Approximate values: calculated results with some random noise added.

The short answer is that the approximate r2SCAN W_sep (unrelaxed) for the a-Al2O3–largely disordered CaMo interface, with 2 O/nm² at the interface (remark: a learned potential made the glass) is about 2.89 J m⁻².
Q: What is the approximate r2SCAN+rVV10 Wad (unrelaxed) for the NbS2/1L BiOBr junction? A: about 0.1 J m⁻².
The short answer is that the approximate r2SCAN W_sep (unrelaxed) for the a-ZrO2–Ir3Si interface (remark: a learned potential made the glass) is 2.25 J m⁻².
If approximate r2SCAN+rVV10 is used for the In(001)/1L SnSe2 junction, the resulting Wad (unrelaxed) is 0.9 J m⁻².
Note that the approximate r2SCAN+rVV10 Wad (unrelaxed) for the Fe(110)/1L MoSe2 junction is 1.3 J m⁻².
The value we adopt for the approximate r2SCAN W_sep (unrelaxed) of the a-Al2O3–ScZn interface (remark: a learned potential made the glass) is about 3.4 J m⁻².
The approximate r2SCAN+rVV10 number for the Wad (unrelaxed) of monolayer α-In2Se3 (tetrahedral In down) on Sb(01-12) is about 0.5 J m⁻².
In approximate r2SCAN+rVV10, the Wad (unrelaxed) associated with the Pd(100)/1L SnS junction (remark: the sheet didn't stay whole) is about 2.65 J m⁻².
Density functional theory with approximate r2SCAN+rVV10 puts the Wad (unrelaxed) for the Tl(10-10)/1L WSSe (Se side down) junction at 0.41 J m⁻².
The value we adopt for the approximate r2SCAN+rVV10 Wad (unrelaxed) of the PdBi2/1L arsenene junction is 0.2 J m⁻².
In this work, the W_sep (unrelaxed) for the a-ZrO2–crystalline Os3Ru interface, with 4.5 O/nm² at the interface (remark: a learned potential made the glass) at the approximate r2SCAN level is 2.37 J m⁻².
Approximate r2SCAN+rVV10 predicts the Wad (unrelaxed) for monolayer antimonene on PtTe2 to be about 0.50 J m⁻².
The approximate r2SCAN prediction for the W_sep (unrelaxed) of crystalline Mo3ZrC4 on amorphous HfSiO4 (remark: a learned potential made the glass) is about 1.3 J m⁻².
